Rough figures, taken from calculations and perturbed at random

Compound	System	Theory	Remark	Result
polar orthorhombic hafnium oxide	Zr diffusing interstitially, doubly positive, unpaired electrons: 2	approximate r2SCAN	The search reached its limit of time before it had tried every likely hop, so a lower path is likelier than usual; r2SCAN's barrier changed by +0.51 eV from the smaller supercell to the larger, so it may not be converged in the cell's size; If the spin changes on the way, to 0 unpaired electrons, the barrier in r2SCAN could be as low as 2.00 eV; If the spin changes on the way, to 0 unpaired electrons, the barrier in HSE06 could be as low as 2.05 eV	migration barrier in the (0 1 0) plane 2.61 eV
corundum (alumina)	complex of a C-for-Al substitution and a C-for-O substitution	approximate HSE06	a level of C_Al–C_O may be missing	binding energy (neutral pair from neutral constituents, > 0 is attractive) 5.07 eV